Estimates, from a fitted model

ML-estimated atomic volume [Å³]
P4bm Nb$_3$P$_2$O$_9$, 12.7
Pna21 KYbS2O8, 13.6
Ca$_2$Ge$_3$SrO$_9$, 13.1
LaDyO3, 15.3
AlMg$_3$Dy$_2$, 25
Cu2H7O9PSr, 9.4
AgHoSe$_2$, 25
V2H12C4S5N2F2, 11.9